Ho₁₅Ag₆GeO₁₉ in P-4m2; ML-r2SCAN; resistivity times mean free path 55.8 ×10⁻¹⁶ Ω m²
PdIrTe6 in R-3; ML-r²SCAN+rVV10; reflectance (650 nm) 65.8 %